Estimates from a network trained on simulations for possibly hypothetical materials (not first-principles results)

ML-r²SCAN run on Mg2VNi9 (space group P4/mmm) finished: E_form = -0.1 eV per atom
ML-r²SCAN run on Pt3Os on an amorphous SiO2 substrate (remark: a learned potential made the glass) finished: ideal work of separation with unrelaxed surfaces = 0.4 J/m^2
ML-r²SCAN run on MnRu3 (space group Pmmn) finished: predicted bandgap = 0.0 eV
ML-r²SCAN run on C5H7Br3N2 (space group P21/c) finished: high-frequency dielectric constant ε_∞ (r2SCAN) = 3.1
ML-DD-RSH-CAM run on titanium pyroarsenate (space group C2/c), Cr_{As} (remark: further charges may be stable) finished: (+/0) level relative to the valence band maximum = 2.0 eV
ML-r²SCAN on a learned potential's paths run on NPdGa3 (space group Cmcm), Ga migration by the vacancy mechanism, path: the easiest finished: migration barrier = 0.6 eV
ML-r²SCAN+rVV10 run on 2L-LiClO2 (remark: this method failed a lab check) finished: separation energy per unit area = 0.29 J/m^2
ML-r²SCAN run on AuAl (space group I41/amd), (213) surface finished: vacuum work function = 4.5 eV
ML-r²SCAN+rVV10 run on Sr(111)/ZrSiO4(101) (remark: this method failed a lab check) finished: interface separation energy = 1.5 J/m^2
ML-r²SCAN+rVV10 run on Cs2RbAlCl6 (space group Fm-3m) finished: predicted bandgap = 5.4 eV
ML-r²SCAN+rVV10 run on 2L-PdS2 (remark: this method failed a lab check) finished: separation energy per unit area = 0.40 J/m^2
ML-r²SCAN run on elemental ruthenium (space group P63/mmc), dilute Ir impurity finished: solution enthalpy referenced to the pure solute element = -0.1 eV
ML-r²SCAN run on Rb3Co2CuO6 (space group Ama2) finished: effective mass of holes = 13 m₀
ML-r²SCAN+rVV10 with HSE06 band edges run on rock-salt ThP(100) on top of cubic C(110), lattice match 2 (remark: this method failed a lab check) finished: Schottky barrier to the conduction band = 4.2 eV
ML-r²SCAN run on K2NaAsO4 (space group P21/m) finished: effective mass of electrons = 0.5 m₀
ML-r²SCAN+rVV10 run on Sr8SiGeTe2S2 (space group P21/c), (010) surface, from the bulk band edges finished: IP = 2.7 eV